a (0001)-oriented Zr₄InMg₃ surface (space group P6₃/mmc, No. 194) was studied in ML-r2SCAN meta-GGA, where its adsorption energy of H by r2SCAN equals -1.21 eV. Within ML-r2SCAN meta-GGA, a (0001)-oriented Li₂Ti₅N₆ surface (space group R3̄m, No. 166) is found to have an adsorption energy of F by r2SCAN of -1.88 eV.